Surrogate-model predictions

{"formula": "Ge", "case": "mobile interstitial Si carrying total charge 0, diamond-cubic", "xc": "ML-estimated r2SCAN", "migration barrier [eV]": 0.64}
{"formula": "sinoite (Si2N2O)", "case": "extra Ni atom between lattice sites directly beside Mg at a site normally held by Si", "xc": "estimated HSE06", "remark": "shallow levels aren't counted", "energy of the -1/-2 transition below the conduction band bottom [eV]": 2.25}